- monoclinic Y2O2(SeO3) in P2_1/c, No. 14, (100) surface: ML-r²SCAN ionization potential (IP) 6.41 eV
- monoclinic SrCd3(P2O7)2 in P2_1/c, No. 14: ML-HSE06 electronic part of the relative permittivity (ε_el) 2.81
- tetragonal LiCoCuGeS4 in I-42m, No. 121, Ge-on-Cu antisite defect (Ge_Cu), in the growth that favours it most: ML-r2SCAN with HSE06 band edges (remark: further charges may be stable) defect formation energy at mid-gap 1.63 eV
- monoclinic Ag2Al2SiS6 in Cc, No. 9: ML-r2SCAN and r2SCAN+rVV10 electronic part of the relative permittivity (ε_el) 5.14
- hexagonal FeNi2(10-10) surface in P6_3/mmc, No. 194: ML-r²SCAN work function 4.68 eV
- monoclinic FePtInO5 in Cc, No. 9: ML-r2SCAN+U G 67 GPa
- hexagonal CsSc2Nb3N6 in P6_3/mmc, No. 194: ML-r²SCAN bulk modulus B_0 199 GPa
- orthorhombic LiCu2GaSn2O8 in Imm2, No. 44: ML-r2SCAN+U (remark: without LO-TO splitting) top zone-centre optical mode 695 cm-1
- Pm-3m KTaO3(110) on Pnma GdAlO3(001): ML-r2SCAN+rVV10 with HSE06 band edges (remark: 4f levels left out) valence band offset E_v(KTaO3) − E_v(GdAlO3) -0.18 eV
- Al0.625Ga0.375As0.5Sb0.5/In0.8125Al0.1875As0.9375P0.0625 on InP(001): ML-HSE06+SOC (remark: this method failed a lab check) conduction band offset E_c(In0.8125Al0.1875As0.9375P0.0625) − E_c(Al0.625Ga0.375As0.5Sb0.5) -0.92 eV
- single-layer HfSe2 contacted by Ta2Se: ML-r2SCAN+rVV10 with HSE06 band edges (remark: this method failed a lab check) Schottky barrier height for electrons 0.18 eV
- β-Al0.75In0.5Ga0.75O3/β-Ga2O3 interface, strained to β-Al0.75In0.25GaO3 (010): an ML model of a dielectric-dependent hybrid+SOC (remark: this method failed a lab check) conduction band offset E_c(β-Ga2O3) − E_c(β-Al0.75In0.5Ga0.75O3) 0.04 eV
- a-Hf18.2Ti13.1Mg3.1O65.6: ML-r²SCAN (remark: a learned potential made the glass) static relative permittivity 21.8
- Li in Ag at 700 K: ML-r²SCAN free energy change per solute atom on segregation from the bulk to grain boundaries -0.09 eV
- rhombohedral Zr3N2(02-21) surface in R-3m, No. 166: an ML model of the study of adsorption in HSE06+D4 (starting from r2SCAN's structures) oxygen adsorption energy E_ads at the HSE06-D4 level -3.63 eV
- amorphous germanium-tellurium-selenium (31 at.% Ge, 45 at.% Te and 24 at.% Se): ML-r2SCAN+rVV10 (remark: a learned potential made the glass) ΔE_form -0.03 eV per atom
- SrSn0.75Zr0.25O3/BaTiO3 interface, strained to SrZrO3 (001): an ML model of a dielectric-dependent hybrid+SOC (remark: this method failed a lab check) conduction band offset E_c(BaTiO3) − E_c(SrZr0.25Sn0.75O3) -1.21 eV
- orthorhombic Tl2Mn3F8 in Cmmm, No. 65: ML-r2SCAN+U G 17.5 GPa
- orthorhombic YIn2Sn2(111) surface in Cmcm, No. 63: ML-RPBE E_ad of H using RPBE 0.18 eV
- Ta2Mn2B2AsRu3 in P4/mbm: ML-r²SCAN estimated VBM–CBM gap 0.00 eV
- tetragonal Ni2PdAu in P4/nmm, No. 129: ML-r²SCAN estimated VBM–CBM gap 0.00 eV
- tetragonal CaCoP(114) surface in I4_1md, No. 109: ML-r²SCAN E_surf 1.13 J m⁻²
- orthorhombic SrBe4O5(100) surface in Cmm2, No. 35: ML-r²SCAN E_surf 1.25 J m⁻²
- rhombohedral YMg3AsP2 in R-3m, No. 166, Si incorporated on the P sublattice (Si_P): ML-r2SCAN+rVV10 with HSE06 band edges (remark: further charges may be stable) ε(0/-) − E_v 0.33 eV